Machine-learning estimates (not simulated directly):

Q: What does ML-r2SCAN with HSE06's shift give for amorphous Al55Hf27Ta18 oxide (remark: a learned potential made the glass; this method failed a lab check)?
A: The estimated Tauc gap is 5.1 eV.

Task: estimate the ML-HSE06 with spin–orbit coupling result for the junction between In0.125Al0.875As0.8125Sb0.1875 and Cd0.9375Mg0.0625S0.3125Se0.6875 on InP(001) (remark: this method failed a lab check).
Answer: hole barrier from the first layer into the second 0.9 eV

Q: What does ML-DFT (r2SCAN) give for Ti45P26Zr16Ta13 glass (remark: a learned potential made the glass)?
A: The density is 6.7 g/cm³.

Task: estimate the ML-r2SCAN+rVV10 with HSE06 band edges result for Fm-3m Rh2P(111) on R-3m RbHoS2(0001) (remark: this method failed a lab check; 4f levels left out).
Answer: electron barrier 3.0 eV

Q: What does ML-hybrid DFT (HSE06) give for amorphous Ge24Sb14Se62 (remark: a learned potential made the glass)?
A: The estimated gap without tail states is 2.1 eV.

Task: estimate the ML-hybrid DFT (HSE06) result for GeTe3S8 in P2_1/c, #14.
Answer: estimated band gap 1.9 eV

Q: What does ML-DFT (r2SCAN) give for Fe45P32Co17Si6 glass (remark: a learned potential made the glass)?
A: The formation energy is -0.2 eV/atom.

Task: estimate the ML-DFT (r2SCAN) result for the (001) surface of HfTi2Pd4Sb4 in I-42m, #121.
Answer: surface energy 1.3 J/m2